Learned estimates of DFT results (not calculations):

With ML-r2SCAN, we obtain for orthorhombic KRb₅Ag₃Te₄P₃ in Fmm2, orthorhombic an optical dielectric constant calculated with r2SCAN of 5.5.
With ML-r2SCAN, we obtain for monoclinic CaLa₂Zn₃Mo₃O₁₆ in Cm, monoclinic an optical dielectric constant of 4.5.
With ML-r2SCAN, we obtain for hexagonal Rb₃MgTiI₉ in P6₃22, hexagonal an optical dielectric constant calculated with r2SCAN of 4.2.
Calculations on cubic Ba₂Sr₃AgP₃ in Fm-3m, cubic with ML-HSEsol yield an optical dielectric constant of 10.
With ML-HSE06, we obtain for cubic Sr₂Mo₃O₈ in Fm-3m, cubic an optical dielectric constant of 4.7.
Calculations on cubic Gd₃FeO₆ in Pm-3m, cubic with ML-HSE06, on the structure from r²SCAN yield an optical dielectric constant of 4.4.
With ML-HSE06, we obtain for NiB36N36 in P3m1 an optical dielectric constant of 4.3.
Calculations on monoclinic AlBr₂O₄ in C2/c, monoclinic with ML-r²SCAN+U and HSE06 yield an optical dielectric constant of 3.5.
With ML-HSE06, we obtain for CuCl2 in C2/m an optical dielectric constant of 3.8.
With ML-HSE06, on the structure from r²SCAN+U, we obtain for cubic Nb₄Fe₃Ni₇O₂₂ in Fm-3m, cubic an optical dielectric constant ε∞ calculated with HSE06 of 5.6.
With ML-r2SCAN, we obtain for GaB7As2P6 in F-43m an optical dielectric constant calculated with r2SCAN of 9.
Calculations on orthorhombic rubidium triborate in P2₁2₁2₁, orthorhombic with ML-HSE06 yield an optical dielectric constant of 2.3.
With ML-r2SCAN, we obtain for monoclinic CsSrPO₄ in P2₁/m, monoclinic an optical dielectric constant of 2.6.
Calculations on trigonal RbCaLaBr₆ in P-31c, trigonal with ML-r2SCAN yield an optical dielectric constant calculated with r2SCAN of 2.8.
Calculations on tetragonal YGd₂O₄Br in P4/mmm, tetragonal with ML-HSE06 yield an optical dielectric constant of 3.9.
Calculations on cubic Cs₅NiMoF₁₁ in Im-3m, cubic with ML-HSE06 yield an optical dielectric constant of 2.2.
With ML-r2SCAN, we obtain for monoclinic La₂GaH₂S₃Cl in Cc, monoclinic an optical dielectric constant calculated with r2SCAN of 5.5.
With ML-PBEsol+U, we obtain for monoclinic Ca₂HfIrO₆ in P2₁/c, monoclinic an optical dielectric constant of 7.3.
With ML-HSE06, we obtain for CdInPS in R3m an optical dielectric constant of 7.0.
With ML-HSE06, we obtain for monoclinic La₄CrS₇ in C2/m, monoclinic an optical dielectric constant of 6.6.
With ML-HSE06, we obtain for orthorhombic Bi₃NbO₇ in C222₁, orthorhombic an optical dielectric constant of 5.9.
With ML-r2SCAN, we obtain for rhombohedral CaThP₂ in R-3m, rhombohedral an optical dielectric constant calculated with r2SCAN of 11.
Calculations on triclinic CsSi₃BP₄ in P1, triclinic with ML-HSE06 yield an optical dielectric constant of 6.4.
Calculations on tetragonal Ga₃₂As₁₆P₁₅N in I-4, tetragonal with ML-r2SCAN yield an optical dielectric constant calculated with r2SCAN of 11.
With ML-r2SCAN, we obtain for cubic perovskite KPaO₃ an optical dielectric constant calculated with r2SCAN of 4.0.
Calculations on orthorhombic CsAuPo in Pmma, orthorhombic with ML-r2SCAN yield an optical dielectric constant of 6.7.
With ML-r2SCAN, we obtain for monoclinic AsS₂ in P2₁/c, monoclinic an optical dielectric constant of 6.9.
With ML-HSE06, we obtain for orthorhombic LuNbO₂(TeO₃)₂ in Cmce, orthorhombic an optical dielectric constant of 4.3.
With ML-r2SCAN, we obtain for orthorhombic Cr₂PtS₅ in Pnma, orthorhombic an optical dielectric constant calculated with r2SCAN of 12.
With ML-r²SCAN and r²SCAN+rVV10, we obtain for Pd(NH2)2F2 in C2/m an optical dielectric constant of 3.6.
With ML-HSE06, on the structure from r²SCAN+U, we obtain for tetragonal Li₄SnB₂Te₂O₁₁ in P4bm, tetragonal an optical dielectric constant of 3.4.
With ML-r2SCAN, we obtain for tetragonal Sc₃Zn₄In₃Sb₆Te₄ in P-4, tetragonal an optical dielectric constant calculated with r2SCAN of 13.